Task: estimate the ML-r²SCAN result for MgFe2GeC (No. 123).
Answer: universal anisotropy factor AU 0.78

Q: What does ML-r²SCAN+U give for double perovskite Sr2BiLaO6?
A: The universal anisotropy factor AU is 0.242.

Task: estimate the ML-r²SCAN result for SrYPt2 (No. 31).
Answer: universal anisotropy factor AU 0.35

Q: What does ML-r²SCAN give for ErOs3Si2 (No. 74)?
A: The universal anisotropy factor AU is 0.189.

Q: What does ML-r²SCAN+rVV10 give for C2H6ClCuS (No. 60)?
A: The universal anisotropy factor AU is 0.95.

Task: estimate the ML-r²SCAN result for BaMg2Ni4GeP5Pd2 (No. 65).
Answer: universal anisotropy factor AU 0.49

Task: estimate the ML-r²SCAN result for Sc3HfC2N6 (C2/m).
Answer: universal anisotropy factor AU 1.73

Task: estimate the ML-r²SCAN result for Y3W2Pd3 (No. 71).
Answer: universal anisotropy factor AU 0.32